| compound | space group | functional | remark | result |
|---|---|---|---|---|
| HfScMn2 | Cm | ML-r²SCAN+D4 | - | shear modulus 55 GPa |
| glassy MgSiOx (Mg:Si = 74:26) | - | ML-r2SCAN meta-GGA | a learned potential made the glass | static dielectric constant 8.7 |
| HfSnY | I4mm | ML-r2SCAN meta-GGA | - | predicted band gap 0.00 eV |
| AsPu5S4 | I4/m | ML-r2SCAN meta-GGA | - | plasma frequency 1.25 eV |